Estimated by a model fitted to DFT

Task: estimate the surrogate r2SCAN+rVV10 result for a ReO3-type uranium trioxide (110)/cubic magnesium aluminate (100) junction.
Answer: interface separation energy 2.12 J/m²

Q: What does surrogate r2SCAN+rVV10 give for an oP₁₀-CrB₄(101)/cubic cesium lead chloride (100) junction (remark: this method failed a lab check: work of separation)?
A: The interface separation energy is 0.65 J/m².

Q: What does surrogate r2SCAN+rVV10 give for a cubic Nb₃Al₂C(110)/rhombohedral CaMgC₂O₆(213̄4) junction (remark: this method failed a lab check: work of separation)?
A: The interface separation energy is 1.05 J/m².

Q: What does surrogate r2SCAN+rVV10 give for P63mc GaN(11-20) on Fddd BaAu2P4(001)?
A: The interface separation energy is 1.4 J/m².